Estimated by a model fitted to DFT

formula; space group; case; functional; remark; result
AlN; -; zinc substitutional on aluminum neighboring an interstitial nickel atom; estimated HSE06; shallow levels aren't counted; charge-state transition level (0/-) referenced to the VBM 3.27 eV
argutite (GeO2); -; beryllium substitutional on germanium neighboring an interstitial hydrogen atom; ML-HSE06; -; binding energy Eb (Be(Ge)[-] + H(i)[+] -> (Be(Ge)–H(i))[0], energy released on pairing) 1.21 eV
wurtzite BeO; P6_3mc; gallium substitutional on beryllium neighboring a strontium substitutional on beryllium; surrogate HSE06; -; binding energy Eb (Ga(Be)[+] + Sr(Be)[0] -> (Ga(Be)–Sr(Be))[+], energy released on pairing) 0.07 eV
monoclinic ZrO2; P21/c; Cd on Zr's site next to La on Zr's site; ML-estimated HSE06; shallow levels aren't counted; charge-state transition level (0/-) referenced to the VBM 0.91 eV
ZrSiO4; I41/amd; Br migration by the interstitial mechanism, zircon-type, charge -1; estimated r2SCAN; -; migration barrier 0.15 eV
MgO; -; germanium substitutional on magnesium neighboring interstitial magnesium; ML-predicted HSE06; -; binding energy Eb (Ge(Mg)[2+] + Mg(i)[2+] -> (Ge(Mg)–Mg(i))[4+], energy released on pairing) -1.51 eV
3C-SiC; F-43m; vacancy-mediated cadmium diffusion on the silicon sublattice, 2- charge state; ML-predicted HSE06; -; migration barrier 4.1 eV
C; Fd-3m; substitutional aluminum neighboring an interstitial cobalt atom; surrogate HSE06; -; binding energy Eb (Al(C)[0] + Co(i)[+] -> (Al(C)–Co(i))[+], energy released on pairing) 1.07 eV
monoclinic HfO2; P2_1/c; diffusion of interstitial nitrogen, 1- charge state; surrogate r2SCAN; -; migration barrier 1.88 eV
corundum (Al2O3); -; arsenic substitutional on oxygen neighboring the aluminum vacancy; estimated HSE06; shallow levels aren't counted; charge-state transition level (+/0) referenced to the VBM 2.64 eV
hexagonal La2O3; P-3m1; vacancy-mediated selenium diffusion on the oxygen sublattice, 2+ charge state; ML-estimated HSE06; -; migration barrier 1.79 eV
GaAs; -; beryllium substitutional on gallium neighboring a tungsten substitutional on gallium; ML-estimated HSE06; shallow levels aren't counted; charge-state transition level (2+/+) referenced to the VBM 0.4 eV
GaN; -; carbon substitutional on nitrogen neighboring an interstitial iron atom; ML-predicted HSE06; shallow levels aren't counted; charge-state transition level (3+/2+) under the CBM 2.99 eV
bixbyite In2O3; Ia-3; Be on In's site next to Sc on In's site; estimated HSE06; -; binding energy Eb (n-type limit, EF = Ec, energy released on pairing) 0.08 eV
beta-Ga2O3; C2/m; barium substitutional on gallium neighboring a germanium substitutional on gallium; estimated HSE06; shallow levels aren't counted; charge-state transition level (+/0) referenced to the VBM 0.97 eV
molybdenite (MoS2); P6_3/mmc; silicon substitutional on molybdenum neighboring an interstitial lithium atom; ML-predicted HSE06; -; binding energy Eb (EF = Ev + Eg/2, energy released on pairing) 1.09 eV